Estimates, from a fitted model

Each compound, then its ML-estimated fundamental band gap [eV]
Ba1 Ge1 Se3 | 2.0
Mg0.2TaCu0.8N2 | 1.5
Ca2 O8 Pd1 Sn2 | 2.3
Na1 Nb3 Nd4 O12 | 2.4
Co(TaO3)3 | 2.7
ZrZnS3 [Pnma] | 2.0
As2 Se5 Sn2 | 1.1
CdCoF3.76Cl0.24 | 4.6
Ba2Fe0.5Co0.5SbSe5 | 0.63
B6 O11 Sr2 | 7.0
Y0.6Ga0.4Bi2O6 | 2.3
Fe0.15Mn14.85Si26 | 0.65
Al0.01B0.99Fe2O12P3 | 3.5
Y0.03Sc1.97O3 | 6.0
FePS1.14Se1.86 | 1.4
S11 Se4 Tb2 | 1.9